Estimates, from a fitted model

> what's the room-temperature ML-estimated second-order elastic constant C13 of Mg$_{0.52}$Zn$_{0.48}$O?
90 GPa